Values estimated by a neural network for possibly hypothetical materials:

monoclinic barium metavanadate (BaV2O6) (space group C2/m), antisite vanadium on the Ba sublattice
functional: ML-HSE06
remark: further charges may be stable
charge-state transition level (+/0) referenced to the VBM: 2.9 eV

triclinic K2SiP2 (space group P1)
functional: ML-r2SCAN+rVV10
effective mass (holes): 1.8 m₀

hexagonal La3AgGeSe7 (space group P6_3)
functional: ML-HSE06
high-frequency dielectric constant: 7.5

Hf2Si on O-terminated diamond(111)
functional: ML-r2SCAN
interface energy: -5.8 J/m²

cubic BaSe(100)/rhombohedral TlBiS2(10-14) interface
functional: ML-r2SCAN+rVV10 with HSE06 band edges
valence band offset ΔE_v (positive if lower in the substrate): -0.9 eV

Pa-3 PdAs2(100) on Ia-3 AgSbF6(100)
functional: ML-r2SCAN+rVV10 with HSE06 band edges
remark: this method failed a lab check
electron injection barrier: 1.1 eV

face-centered cubic palladium, single bismuth impurity atom
functional: ML-r2SCAN
ΔH_sol (elemental solute reference): -1.0 eV

orthorhombic TiPdGe (space group Pnma), Pd–Ti antisite pair, charge: 0
functional: ML-r2SCAN
energy required to interchange two atoms on nearby lattice sites: 1.8 eV